{"formula": "Bi", "sg": "R3̄m, rhombohedral", "case": "isolated Si impurity", "xc": "ML-r2SCAN+rVV10", "impurity solution energy relative to its pure element [eV]": 1.2}
{"formula": "Pd", "sg": "P6₃/mmc, hexagonal", "case": "isolated Mg impurity", "xc": "ML-r²SCAN", "impurity solution energy relative to its pure element [eV]": -2.1}